{"compound": "amorphous FeNiB (atomic ratio Fe:Ni:B = 80:4:16)", "method": "ML-DFT-r2SCAN", "remark": "a learned potential made the glass; the modulus is about 15% above a fully relaxed glass's", "tensile modulus [GPa]": 165}
{"compound": "I41/amd ScVO4(110) on Pm-3m BaZrO3(100)", "method": "ML-r2SCAN+rVV10 with HSE06 band edges", "band offset VBM(film) − VBM(substrate) [eV]": -1.31}
{"compound": "CuCd(OH)Cl2", "space_group": "P-3m1", "method": "ML-r2SCAN+rVV10", "formation energy [eV atom⁻¹]": -1.06}
{"compound": "Ba3Dy4Ge3Au6S18", "space_group": "R-3m", "method": "ML-r2SCAN and r2SCAN+rVV10", "total (electronic + ionic) dielectric constant": 12.3}
{"compound": "Y4HfNb2Te4Se2O5", "space_group": "C2", "system": "Se vacancy, in the growth that favours it most", "method": "ML-r2SCAN with HSE06 band edges", "remark": "further charges may be stable", "formation energy with the Fermi level at midgap [eV]": 1.93}
{"compound": "Cs4ZnMo3O12 (100)", "space_group": "P212121", "method": "ML-DFT-r2SCAN", "ionization energy [eV]": 5.85}
{"compound": "NdRhO3", "space_group": "P63cm", "method": "ML-HSE06, on the structure from r2SCAN", "HSE06 electronic dielectric constant": 5.47}
{"compound": "ZnGa2O4(111) grown on CdP2(100)", "method": "ML-r2SCAN+rVV10 with HSE06 band edges", "band offset VBM(film) − VBM(substrate) [eV]": -2.17}
{"compound": "Li31V4IrN12O9", "space_group": "P-3", "method": "ML-DFT-HSE06", "predicted energy gap [eV]": 2.37}
{"compound": "BaBe2(PO4)2", "space_group": "P-3m1", "method": "ML-r2SCANh", "formation energy [eV atom⁻¹]": -2.94}
{"compound": "SrCuSbOSe2", "space_group": "P21/m", "system": "promethium-on-copper substitution (Pm_Cu), at the chemical potential limit most favorable to the defect", "method": "ML-r2SCAN with HSE06 band edges", "remark": "further charges may be stable", "formation energy with the Fermi level at midgap [eV]": 3.97}
{"compound": "ZrSiPdPt", "space_group": "I4/mmm", "method": "ML-DFT-r2SCAN", "plasma frequency ωp [eV]": 3.16}